Estimated by a model fitted to DFT

ML-estimated r2SCAN+rVV10 predicts that a film of VB(010) on CrN(100) (remark: this method failed a lab check: work of separation) has a W$_{sep}$ of 4.62 J m⁻².
ML-estimated r2SCAN+rVV10 predicts that the OsB$_{2}$(110)–Ni(001) interface (remark: this method has passed no lab check, and failed one on pairs that react) has a W$_{sep}$ of 4.26 J m⁻².
ML-estimated r2SCAN+rVV10 gives Pmmm KAuO2(010) on R-3m B6As(10-11) a W$_{sep}$ of 0.35 J m⁻².
ML-estimated r2SCAN+rVV10 gives Pm-3m YbPd(110) on P42/mnm IrO2(110) a W$_{sep}$ of 2.93 J m⁻².
ML-estimated r2SCAN+rVV10 predicts that a film of Pt$_{2}$Si$_{3}$(0001) on CrO$_{2}$(101) has a W$_{sep}$ of 2.41 J m⁻².
ML-estimated r2SCAN+rVV10 predicts that a film of Zn(0001) on Sr$_{3}$V$_{2}$O$_{8}$(0001) (remark: this method failed a lab check: work of separation) has a W$_{sep}$ of 0.51 J m⁻².
ML-estimated r2SCAN+rVV10 predicts that Pnma TiSi(110) on P6/mmm LaGa2(10-12) has a W$_{sep}$ of 2.11 J m⁻².
ML-estimated r2SCAN+rVV10 predicts that a film of PtTe(0001) on Sr$_{2}$NBr(0001) (remark: this method failed a lab check: work of separation) has a W$_{sep}$ of 0.26 J m⁻².